# Estimates from a network trained on simulations for possibly hypothetical materials

ML-DFT-r2SCAN predicts that Cs1 F3 Rb2 [Cmc2_1, orthorhombic] has an energy separation between the two highest valence bands of 0.001 eV.
ML-HSE06+D3 predicts that Rb3CrAg2O8F2 [C2] has a magnetization of 0.006 T.
ML-r2SCAN shifted to the HSE06 gap gives RbCeNb3Ge2Te7 [P21] an ideal solar conversion efficiency of a 0.5 micron thick PV cell without phonon-assisted absorption of 19.7 %.
ML-r2SCAN+rVV10 predicts that Li3 O4 Ta1 [P-43m, cubic] has a bulk modulus (K) of 54 GPa.
ML-DFT-r2SCAN predicts that H2 O4 P1 Rb1 [P2_1, monoclinic] has a highest piezoelectric d constant for shear deformation of 6.5 pC/N.
ML-r2SCAN+rVV10 gives neutral V_S in Fr3 P7 S25 Ti3 [P6_3, hexagonal] (S-rich) a formation energy of the unrelaxed defect of 1.30 eV.
ML-DFT-r2SCAN predicts that Ca6AuB3 [P1] has an optical absorption per unit volume of a small spherical particle in water between 700 and 1350 nm of 8.53 μm²/μm³.
ML-r2SCAN shifted to the HSE06 gap gives Ge1 Li2 S2 Se1 [Cmc2_1, orthorhombic] an optical anisotropy Δn in the long-wavelength limit of 0.095.